Within ML-r2SCAN with spin–orbit coupling, CsNaLaI5 [C2/c] is found to have a valence spin splitting of 0.00 meV.
Within ML-r2SCAN with spin–orbit coupling, RbHSO4 [#2] is found to have a valence spin splitting of 0.00 meV.
BaSrF3Cl [P3m1] was studied in ML-r2SCAN with spin–orbit coupling, where its valence spin splitting equals 0.18 meV.
AgHg2GaTe4 [I-42m] was studied in ML-r2SCAN with spin–orbit coupling, where its valence spin splitting equals 2.00 meV.